About these data: all values are estimated by a machine-learned model of the named method and are neither calculated nor measured. Some random noise has been added.

The binding energy Eb (neutral pair from neutral constituents, energy released on pairing) for Te on C's site next to interstitial Zr in 3C-SiC (F-43m), according to ML-predicted HSE06, is -0.11 eV.
Method: ML-predicted r2SCAN+rVV10; property: relaxed interfacial work of separation; structure: a layer of Pd(001) on a substrate of ZrO2(101) (tetragonal zirconia structure) with 14.3 atoms of carbon per square nanometre sandwiched between them (remark: this method failed a lab check: a work of adhesion's change between two substrates); value: 0.8 J m-2.
For the relaxed film-substrate work of separation of an interface holding chromium at 9.0 atoms per nm² between RuAl(110) and Hf-terminated SrHfO3(101) (orthorhombic perovskite type) (remark: this method failed a lab check: a work of adhesion's change between two substrates), ML-predicted r2SCAN+rVV10 yields 2.3 J m-2.
The ML-predicted r2SCAN+rVV10 data give the work of separation for a layer of Nb(110) on a substrate of SrO-terminated SrTiO3(001) (cubic perovskite type) with 1.3e15 manganese atoms per square centimetre sandwiched between them (remark: this method failed a lab check: a work of adhesion's change between two substrates) as 1.9 J m-2.
Turning to a Be-for-Si substitution complexed with Cr at an interstitial site in sinoite (N2OSi2), the ML-predicted HSE06 binding energy (positive if they attract) (between neutral defects) amounts to 5.9 eV.
Question: For In(101) on SiC(11-20) (4H structure) with an amount of chlorine equivalent to 3/4 ML where the two meet (remark: not checked against measurements), what is the relaxed work of separation in ML-predicted r²SCAN? Answer: 1.2 J m-2.
For the pair binding energy (neutral pair from neutral constituents, isolated defects minus complex) for P on N's site next to interstitial C in h-BN (P63/mmc), the ML-predicted HSE06 value is 3.4 eV.
For ML WSe2 containing a single sulfur atom replacing Se and the boron adatom as nearest neighbours, the pair dissociation energy (energy needed to split the neutral pair into isolated neutral defects) expected from ML-predicted HSE06 is 1.0 eV.
Applied to a complex of one vacancy and one P and two In on adjoining lattice sites in diamond-cubic Ge (remark: all defects neutral), ML-predicted HSE06 gives the total binding energy as 3.54 eV.
What does ML-predicted r²SCAN give for the work of separation (relaxed separated slabs minus the joined interface, per unit area, with the impurity on its preferred side) of the interface between Al(111) and MgB-terminated MgB2(10-14) (aluminium diboride type) containing nitrogen at 0.62 monolayer coverage (remark: not checked against measurements)? 2.1 J m-2.
